Estimates from a network trained on simulations for possibly hypothetical materials (not simulated directly):

[ML-DFT (r2SCAN)] VNiIrRu9 in Fmmm: absorption cross section per unit volume of a small sphere in water from 700 to 1350 nm = 1.8 μm²/μm³
[ML-DFT (r2SCAN)] CaCu4In8 in P3m1: absorption cross section per unit volume of a small sphere in water from 700 to 1350 nm = 2.2 μm²/μm³
[ML-DFT (r2SCAN)] Lu2LiMgP4 in P2/m: absorption cross section per unit volume of a small sphere in water from 700 to 1350 nm = 10 μm²/μm³
[ML-DFT (r2SCAN)] Y2Co2Ga3 in C2/m: absorption cross section per unit volume of a small sphere in water from 700 to 1350 nm = 5.6 μm²/μm³
[ML-DFT (r2SCAN)] Y2RuCu in Pnma: absorption cross section per unit volume of a small sphere in water from 700 to 1350 nm = 4.6 μm²/μm³
[ML-DFT (r2SCAN)] Pd2ZnAl in Fm-3m: absorption cross section per unit volume of a small sphere in water from 700 to 1350 nm = 1.2 μm²/μm³
[ML-DFT (r2SCAN)] LaGaIn in P-62m: absorption cross section per unit volume of a small sphere in water from 700 to 1350 nm = 3.5 μm²/μm³
[ML-DFT (r2SCAN)] Ba7Si3Dy2 in Cmmm: absorption cross section per unit volume of a small sphere in water from 700 to 1350 nm = 6.9 μm²/μm³
[ML-DFT (r2SCAN)] Sr4LaYCu2 in P4mm: absorption cross section per unit volume of a small sphere in water from 700 to 1350 nm = 7.3 μm²/μm³
[ML-DFT (r2SCAN)] Nb5AlAs2 in I4/mcm: absorption cross section per unit volume of a small sphere in water from 700 to 1350 nm = 4.4 μm²/μm³
[ML-DFT (r2SCAN)] Zr2LaIn9 in R-3m: absorption cross section per unit volume of a small sphere in water from 700 to 1350 nm = 3.9 μm²/μm³
[ML-DFT (r2SCAN)] Lu6Pd5Au in Cmmm: absorption cross section per unit volume of a small sphere in water from 700 to 1350 nm = 6.0 μm²/μm³